Estimated by a model fitted to DFT

Calculations on η′-Cu₆Sn₅(110) deposited on cubic YH₂(111) with estimated r2SCAN+rVV10 yield a work of separation (WoS) of 1.62 J m⁻². With estimated r2SCAN+rVV10, we obtain for tetragonal MoO₂(001) deposited on cubic ZrC(100) a work of separation (WoS) of 2.45 J m⁻². Calculations on tetragonal Ti₅Te₄(110) deposited on rhombohedral UO₂F₂(0001) with estimated r2SCAN+rVV10 (remark: this method failed a lab check: work of separation) yield a work of separation (WoS) of 0.7 J m⁻². With estimated r2SCAN+rVV10, we obtain for Fm-3m K2S(111) on R-3 MgTiO3(0001) a work of separation (WoS) of 1.36 J m⁻².